Estimates, from a fitted model

Table. ML-estimated energy gap [eV].
NaCs2CrCl6 = 2.92
Fe3MoS2O10 = 2.20
Gd(AgS)3 = 1.76
TlIn2Ag2BO6 = 2.37
Cu0.198Ag0.022Bi2Se3 = 0.67
SrLa1.7Eu0.3Ti3O10 = 3.14
LiNb0.24Ta0.76O3 = 4.13
Cs0.15Li0.85Br = 7.04
Rb8CdGeC3O13 = 4.35
Cs3Ta9(TeO8)4 = 3.73
Sc1.9Mn0.1O3 = 4.39
K10Zn4Ge4O17 = 4.42
Ce15Hf2.4B5.6N25 = 2.63
RuC4ClO4 = 3.43
KSb(SeO4)2 = 4.02
Ba3Sb2 = 0.81
YFeS3 = 0.84
SrGe4Se9 = 2.05
Ba3Ho2Ta4S16 = 1.51
Ba2CuSe3 = 1.41
NaHoSTe = 2.66
Li2ZnSiS4 = 3.96
CuSb(TaS3)2 = 0.87
Hg2SbSe5P = 1.65
SnCl4 = 4.64
cubic Ag2NiSn3Se8 [No. 227] = 0.64
K2Mg3Mn2S8 = 1.94
Y0.8Nb0.2H0.2O1.4 = 1.86
Al2Ag2In2O3Cl8 = 3.53
Rb2SBr6 = 2.06
Ga0.79Sb1.21Se0.15 = 0.63
Gd2TiO5 = 4.19